Surrogate-model predictions for materials that may not exist (not first-principles results).

Compound; Symmetry; Case; Functional; Remark; Result
Co2MnSi2; I4/mmm, #139; Co–Si exchange defect, charge: 0; ML-r²SCAN; -; close anti-site pair energy 2.2 eV
SrO (100) (Fm-3m) with an AgScSe2 (10-12) (P-3m1) overlayer, fit 2; -; -; ML-r2SCAN+rVV10 with HSE06 band edges; -; valence band discontinuity ΔEv (positive if higher in AgScSe2) 1.7 eV
amorphous Ca71Si17N12; -; -; ML-r²SCAN; "a learned potential made the glass; the modulus is about 15% above a fully relaxed glass's"; elastic modulus (E) 30 GPa
TeO2 (100) (P4_12_12)/SrSe (100) (Fm-3m) interface; -; -; ML-r2SCAN+rVV10; this method failed a lab check; work of interfacial separation 0.6 J/m^2